Machine-learning estimates, not calculations

Crystal; Functional; Remark; Work of separation (WoS) [J/m2]
P-6m2 TaN(10-10) on P-3m1 Ba5Nb4O15(0001); estimated r²SCAN+rVV10; this method failed a lab check: work of separation; 0.47
Nb21S8(110) (I4/m)/Hf3Al3C5(0001) (P63/mmc); estimated r²SCAN+rVV10; -; 3.49
tetraindium triselenide (010) (Pnnm)/strontium sulfide (100) (Fm-3m); estimated r²SCAN+rVV10; -; 0.28
R-3c Cr2O3(10-11) on Fm-3m KCl(100); estimated r²SCAN+rVV10; -; 0.51
niobium-germanium(100) (Pm-3n)/dicobalt silicide (100) (Pnma); estimated r²SCAN+rVV10; -; 5.5
aluminum antimonide (111)A (F-43m)/SmSI(0001) (R-3m); estimated r²SCAN+rVV10; -; 0.29
CaMg2As2(0001) (P-3m1)/cadmium chloride (0001) (R-3m); estimated r²SCAN+rVV10; -; 0.25
silver(100) (Fm-3m)/chromium(110) (Im-3m); estimated r²SCAN+rVV10; -; 2.97
yttrium hexaboride (111) (Pm-3m)/magnesium germanium nitride (010) (Pna21); estimated r²SCAN+rVV10; this method failed a lab check: work of separation; 2.12
zirconium monosulfide (001) (P4/nmm)/MgAu(100) (Pm-3m); estimated r²SCAN+rVV10; -; 1.02
Pnma SrRuO3(010) on Pnma La2TiO5(100); estimated r²SCAN+rVV10; this method failed a lab check: work of separation; 2.17
diplatinum silicide (101) (I4/mmm)/KYS2(0001) (R-3m); estimated r²SCAN+rVV10; this method failed a lab check: work of separation; 0.48
iridium(100) (Fm-3m)/molybdenum(100) (Im-3m); estimated r²SCAN+rVV10; -; 5.99
Pm-3n Nb3Te(110) on Fddd Sc2S3(001); estimated r²SCAN+rVV10; this method failed a lab check: work of separation; 2
YPt2(110) (Fd-3m)/yttrium dihydride (110) (Fm-3m); estimated r²SCAN+rVV10; -; 2.73
molybdenum disilicide (001) (I4/mmm)/barium stannate (100) (Pm-3m); estimated r²SCAN+rVV10; this method failed a lab check: work of separation; 2.3
strontium hafnate (101) (Pnma)/calcium sulfide (100) (Fm-3m); estimated r²SCAN+rVV10; -; 1.77
lanthanum zirconate (110) (Fd-3m)/copper aluminum disulfide (110) (I-42d); estimated r²SCAN+rVV10; -; 0.99
ZrRh3(111) (Pm-3m)/NbRu(110) (P4/mmm); estimated r²SCAN+rVV10; -; 5.03
SrGa4(112) (I4/mmm)/rubidium fluoride (100) (Fm-3m); estimated r²SCAN+rVV10; this method failed a lab check: work of separation; 0.42
neodymium diselenide (100) (P21/c)/platinum diarsenide (100) (Pa-3); estimated r²SCAN+rVV10; -; 1.04
ZrW2(111) (Fd-3m)/erbium(0001) (P63/mmc); estimated r²SCAN+rVV10; -; 3.96
lanthanum scandate (100) (Pnma)/lead titanate (100) (P4mm); estimated r²SCAN+rVV10; -; 1.94
aluminum(111) (Fm-3m)/silver(100) (Fm-3m); estimated r²SCAN+rVV10; -; 1.97